Machine-learning estimates, not calculations

[surrogate HSE06 hybrid DFT] TiO2 (I41/amd), Cr migration by the interstitial mechanism, anatase, charge +2: migration barrier = 1.05 eV
[estimated r2SCAN meta-GGA] rock-salt MgO (Fm-3m), diffusion of interstitial P, 1+ charge state: migration barrier = 1.35 eV
[ML-r2SCAN meta-GGA] CaF2 (Fm-3m), Hf migration by the interstitial mechanism, fluorite-type, charge +2: migration barrier = 1.91 eV
[ML-r2SCAN meta-GGA] tetragonal SnO (P4/nmm), diffusion of interstitial As, 1- charge state: migration barrier = 0.96 eV
[ML-r2SCAN meta-GGA] BN (F-43m), K migration by the interstitial mechanism, zinc-blende, charge +1: migration barrier = 1.78 eV
[ML-predicted HSE06 hybrid DFT] Ga2O3 (C2/m), N migration by the interstitial mechanism, β-phase, charge -1: migration barrier = 1.47 eV
[ML-estimated HSE06 hybrid DFT] garnet Al5Y3O12 (Ia-3d), diffusion of interstitial Lu, 3+ charge state: migration barrier = 1.45 eV
[ML-predicted r2SCAN meta-GGA] diamond-cubic Si (Fd-3m), diffusion of interstitial Re, 1+ charge state: migration barrier = 1.45 eV
[ML-predicted r2SCAN meta-GGA] polar orthorhombic HfO2 (Pca2_1), vacancy-mediated Fe diffusion on the Hf sublattice, 4- charge state: migration barrier = 2.44 eV
[ML-r2SCAN meta-GGA] 3C-SiC (F-43m), vacancy-mediated S diffusion on the C sublattice, 2- charge state: migration barrier = 4.28 eV
[ML-r2SCAN meta-GGA] rhombohedral YOF (R-3m), diffusion of interstitial C, neutral charge state: migration barrier = 1.61 eV
[ML-predicted r2SCAN meta-GGA] Cu2O (Pn-3m), Ni migration by the interstitial mechanism, cuprite, charge +3: migration barrier = 0.75 eV
[estimated r2SCAN meta-GGA] zircon-type HfSiO4 (I4_1/amd), diffusion of interstitial W, 4+ charge state: migration barrier = 1.2 eV
[ML-estimated r2SCAN meta-GGA] ordered zinc-blende Si0.5Ge0.5 (F-43m), diffusion of interstitial La, 3+ charge state: migration barrier = 1.56 eV
[ML-predicted r2SCAN meta-GGA] TaN (P-6m2), Ni migration by the vacancy mechanism, WC-type, on N's site, paired with a vacancy of N: migration barrier = 4.32 eV
[ML-HSE06 hybrid DFT] tetragonal ZrO2 (P4_2/nmc), diffusion of interstitial Sb, 1- charge state: migration barrier = 0.9 eV
[surrogate r2SCAN meta-GGA] corundum Al2O3 (R-3c), diffusion of interstitial P, 3+ charge state: migration barrier = 2.9 eV
[ML-predicted r2SCAN meta-GGA] rock-salt ZrN (Fm-3m), vacancy-mediated As diffusion on the N sublattice: migration barrier = 3.9 eV
[estimated r2SCAN meta-GGA] fcc Rh (Fm-3m), diffusion of interstitial F: migration barrier = 0.85 eV
[surrogate r2SCAN meta-GGA] zinc-blende GaSb (F-43m), diffusion of interstitial Re, 1+ charge state: migration barrier = 0.93 eV
[estimated r2SCAN meta-GGA] zinc-blende AlAs (F-43m), vacancy-mediated Cl diffusion on the As sublattice, 1- charge state: migration barrier = 3.17 eV
[ML-predicted HSE06 hybrid DFT] zinc-blende CdTe (F-43m), diffusion of interstitial Ti, 1+ charge state: migration barrier = 1.06 eV
[ML-r2SCAN meta-GGA] bulk 2H-MoS2 (P6_3/mmc), diffusion of interstitial Sb, 3+ charge state: migration barrier = 1.52 eV
[ML-predicted r2SCAN meta-GGA] rhombohedral TaLiO3 (R3c), diffusion of interstitial Cd, 2+ charge state: migration barrier = 1.82 eV